Sc3GaAl4 (space group Pmn21); ML-r2SCAN meta-GGA; optical dielectric constant (real part, 633 nm) -1.1
PbNaKF6 (space group No. 163); ML-r²SCAN shifted to the HSE06 gap; index of refraction along c at a wavelength of 589 nm 1.43